These notes report only estimates from a machine-learned model of what the named methods would give, not calculations or measurements. Some random noise has been added.

For the Cl interstitial at the plane of contact between a-Y2O3 and SiGe (001) (remark: an idealized interface; a learned potential made the glass), the ML-predicted r²SCAN segregation energy (final minus initial energy as the dopant leaves the semiconductor interior for the best interface site) is about -5.6 eV.
The table lists the ML-predicted r²SCAN dopant segregation energy for Zn on the Si sublattice at the plane of contact between a-Al0.5Ca0.5O0.91N0.23 and Si3Ge (001) (remark: an idealized interface; a learned potential made the glass) as -0.78 eV.
System: a nearest-neighbor In_{Al}–Cu_{Al} pair in theta-Al2O3; functional: ML-predicted HSE06; binding energy (positive if they attract) (between neutral defects): about 0.47 eV.
Turning to the dopant-decorated vacancy TeAl3V in diamond cubic Si (Fd-3m) (remark: all defects neutral), the ML-predicted HSE06 overall binding energy amounts to 6.3 eV.
Modelling Ag (111) on α-MoB-structured MoB (112) with 3.5 atoms/nm² of Cl trapped beneath the film (remark: this method has passed no lab check, and failed one on pairs that react) with ML-predicted r2SCAN+rVV10, one finds that the impurity-modified work of separation is about 1.0 J/m^2.
The value we adopt for the ML-predicted HSE06 interstitial trapping energy of diamond-cubic Ge (Fd-3m, #227) containing an interstitial H atom attached to the vacancy-centred AsV cluster (remark: all defects neutral) is about 1.9 eV.
The ML-predicted HSE06 data give the defect-pair binding energy (all species neutral, positive for attraction) for the 1NN complex of an extra Mn atom on the monolayer with an adsorbed Cr atom in monolayer MoTe2 as -0.18 eV.
Turning to a film of AgMg (110) on α-MoB-structured MoB (112) with 1.3e15 atoms/cm² of H at the interface (remark: not checked against measurements), the ML-predicted r²SCAN interfacial work of separation (both surfaces relaxed, impurity retained by the one that binds it more strongly) amounts to about 1.3 J/m^2.
The ML-predicted HSE06 value of the association energy for neutral pair from neutral constituents (isolated defects minus complex) for a nearest-neighbor Co$_\text{Y}$–P$_\text{Y}$ pair in cubic Y$_{2}$O$_{3}$ (Ia$\bar{3}$, no. 206) is 0.5 eV.
According to ML-predicted r²SCAN, the segregation energy per dopant atom for an interface between Nb3Ga and Ge (110) containing substitutional As (remark: an idealized interface) equals -1.1 eV.
